Crystal & Space group & System & Functional & Remark & Result \\
\hline
C$_{15}$H$_9$F$_5$As$_2$O & P$\bar{1}$ & - & ML-r2SCAN+rVV10 & - & valence-band hole effective mass 8 m_e \\
(010)-oriented Ca1 Hg2 Te3 surface & Imm2 & from the bulk band edges & ML-HSE06 & - & VBM depth below vacuum 5.8 eV \\
Bi3 Sb1 Se12 Y4 & P3 & - & ML-r2SCAN and r2SCAN+rVV10 & - & static k value 31 \\
In0.1875Al0.25Ga0.5625As0.3125Sb0.6875/In0.8125Al0.1875As0.75P0.25 on InP(110) & - & - & ML-HSE06 + spin-orbit coupling & this method failed a lab check & ΔE$_v$ (In$_{0.1875}$Al$_{0.25}$Ga$_{0.5625}$As$_{0.3125}$Sb$_{0.6875}$ relative to In$_{0.8125}$Al$_{0.1875}$As$_{0.75}$P$_{0.25}$) 0.7 eV \\
(001)-oriented B1 Se1 Ta1 surface & Cmcm & - & ML-r2SCAN+rVV10 & - & work function Φ 4.9 eV \\
ordered Ga$_{0.25}$Al$_{0.75}$N & Pm & - & ML-r2SCAN & - & CBM effective mass 0.3 m_e \\
P-4m2 Si3Ge(110) [diamond structure (100)] on Fd-3m LuIr2(111) & - & - & ML-r2SCAN+rVV10 & this method failed a lab check & work of separation 4.0 J/m² \\
KNaGa2Cl8 & R-3 & - & ML-HSE06 & - & estimated band-gap energy 6.1 eV \\
NbH2 on InAlAs2(001) & - & - & ML-r2SCAN with HSE06 band edges & this method failed a lab check & n-SBH 0.5 eV \\
amorphous Y60As40 oxide & - & - & ML-r2SCAN & a learned potential made the glass & estimated E$_g$ (with band tails) 3.9 eV \\
(031)-oriented Ga1 La1 O3 surface & Pnma & - & ML-r2SCAN & - & VBM depth below vacuum 6.3 eV \\
(102)-oriented ordered GaSb$_{0.5}$P$_{0.5}$ surface & I$\bar{4}$2d & from the bulk band edges & ML-HSE06 & - & VBM depth below vacuum 5.1 eV \\
Cd1 P2 Sn1 & P2$_1$ & point defect Sn$_{\mathrm{i}}$, at the allowed chemical potentials that minimize its formation energy & ML-r2SCAN with HSE06 band edges & further charges may be stable & defect formation energy E^f for a mid-gap Fermi level 2.5 eV \\
Si$_{1-x}$Ge$_x$ (x = 0.875)/Si$_{1-x}$Ge$_x$ (x = 0.375), coherently strained to (110)-oriented Ge & - & - & ML-HSE06 + spin-orbit coupling & this method failed a lab check & ΔE$_c$ (Si$_{0.625}$Ge$_{0.375}$ relative to Si$_{0.125}$Ge$_{0.875}$) -0.2 eV \\
NbCr$_2$ contact on Ga$_2$AsP(110) & - & - & ML-r2SCAN with HSE06 band edges & this method failed a lab check & n-SBH 0.9 eV \\
Ca2AgN & P-1 & - & ML-r2SCAN & - & bulk elastic modulus 49 GPa \\